Rough figures, taken from calculations and perturbed at random

* Si-I, one Sb atom in place of a host Si atom as a nearest neighbour of a single Te atom replacing Si: approximate HSE06 stabilization energy of the pair in Sb_Si(+1) + Te_Si(+1) → Sb_Si–Te_Si(+2) -0.34 eV
* HfZrO4 [Pc], single La atom replacing Zr immediately neighbouring the Al-on-Hf substitution, an ordered alloy: approximate HSE06 (remark: the host may rearrange around Al_Hf–La_Zr(+1); a lower state of Al_Hf–La_Zr(+1) may be missing; Al_Hf–La_Zr can rearrange into a lower defect; the host may rearrange around Al_Hf(+1); the host may rearrange around La_Zr(+2)) pair binding energy for a Fermi level at the host's own trapped hole's level 1.41 eV
* wurtzite GaN, single Sc atom replacing Ga paired with one Sc atom in place of a host Ga atom at nearest-neighbour distance: approximate HSE06 binding energy (positive if they attract) (Sc_Ga(0) + Sc_Ga(0) → Sc_Ga–Sc_Ga(0)) -0.1 eV